compound; space group; system; functional; remark; result
monoclinic Bi2 Ca2 O7 P1; P2₁, monoclinic; -; ML-HSE; -; predicted Eg 1.65 eV
a-In2O3–Ta2O5 (86 mol% In2O3, 14 mol% Ta2O5); -; -; ML-r²SCAN+rVV10; a learned potential made the glass; formation energy E_f -2.02 eV per atom
PbSe; Cmcm; (111) surface, from the bulk band edges; ML-r²SCAN+rVV10; -; ionization potential (IP) 4.97 eV
cubic Ag1 Hf1 In1 La1; F4̄3m, cubic; -; ML-r²SCAN; -; plasma frequency ωp 3.16 eV
orthorhombic Ag2 S2 Sn1 Te1; Imm2, orthorhombic; F dopant on a Te site (F(Te)), in the growth that favours it most; ML-r²SCAN+rVV10 with HSE06 band edges; further charges may be stable; formation energy with the Fermi level at midgap 1.26 eV
interface between Ta₂B and ZnS(001); -; -; ML-r²SCAN with HSE06 band edges; this method failed a lab check; electron injection barrier 1.06 eV
VRh3 on H-terminated diamond(110); -; -; ML-r²SCAN; -; interface energy per unit area 1.42 J/m²
bilayer BiSBr; -; -; ML-r²SCAN+rVV10; this method failed a lab check; separation energy per unit area 0.244 J/m²
LaNiAsN; P4/nmm; -; ML-r²SCAN; -; room-temperature resistivity 49 μΩ cm
monoclinic Nb3 O4 S2; Pm, monoclinic; -; ML-HSE; -; predicted Eg 0.04 eV
(111) cubic K1 Np3 O12 Tl4 surface; Im3̄m, cubic; -; ML-r²SCAN; -; γ_surf 0.49 J/m²
orthorhombic Ca1 O5 Ti2; Pbam, orthorhombic; Ni dopant on a Ti site (Ni(Ti)), in the growth that favours it most; ML-r²SCAN with HSE06 band edges; further charges may be stable; formation energy with the Fermi level at midgap 1.17 eV
amorphous P61Zn29W10 oxide; -; -; ML-r²SCAN; a learned potential made the glass; static k value 6.63
Fm3̄m NdTe(100)/Pnnm FeAs₂(101) interface; -; -; ML-r²SCAN+rVV10 with HSE06 band edges; "this method failed a lab check; 4f levels left out"; electron injection barrier 0.83 eV
α-lanthanum metaborate; -; Be dopant on a B site (Be(B)); ML-r²SCAN with HSE06 band edges; further charges may be stable; acceptor level (1−/0) above Ev 1.43 eV
P6₃/mmc Sm(0001) on a Pm3̄m CsPbCl₃(100) substrate; -; -; ML-r²SCAN+rVV10; this method failed a lab check; work of separation per unit area 1.62 J/m²
tetragonal Al2 Li1 Sb1 Te2; I4̄m2, tetragonal; Cu dopant on a Li site (Cu(Li)); ML-r²SCAN with HSE06 band edges; further charges may be stable; donor level (0/1+) above Ev 0.08 eV
Zr₀.₅₈Mg₀.₃₄Al₀.₀₈ glass; -; -; ML-r²SCAN; "a learned potential made the glass; the modulus is about 15% above a fully relaxed glass's"; Young's modulus of elasticity 67 GPa
P2₁3 ZrOS(110) on a P2₁/c LaTaO₄(100) substrate; -; -; ML-r²SCAN+rVV10; this method failed a lab check; work of separation per unit area 1.39 J/m²
trigonal B2 Fe1 Mg5 Ru5 Zn1; P3̄m1, trigonal; -; ML-r²SCAN; -; ΔHf -0.15 eV per atom
trigonal Ga2 H8 Sr1; P3̄m1, trigonal; -; ML-r²SCAN; -; ΔHf -0.19 eV per atom
orthorhombic Ag1 Li3 Te2; Ibam, orthorhombic; -; ML-r²SCAN; -; conduction-band effective mass 0.39 m_e
trigonal Ca4 O1 Sb2; P31m, trigonal; -; ML-HSE; -; optical permittivity ε_opt 7.61
monoclinic Ir1 P1 Sr2; P2₁/m, monoclinic; -; ML-r²SCAN; -; bulk modulus B 53 GPa